Machine-learning estimates, not calculations

Ca(100)/WS$_{2}$(0001) interface by ML-predicted r2SCAN+rVV10 (remark: this method failed a lab check: work of separation) → work of separation 1.2 J/m²
α-W(110)/BaAl$_{2}$Te$_{4}$(100) interface by ML-predicted r2SCAN+rVV10 (remark: this method failed a lab check: work of separation) → work of separation 1.8 J/m²